| Crystal | Method | Remark | Hole barrier from the first layer into the second [eV] |
|---|---|---|---|
| lead hafnate/potassium tantalate interface, strained to PbTiO3 (001) | an ML model of a dielectric-dependent hybrid with spin–orbit coupling | this method failed a lab check | 1.03 |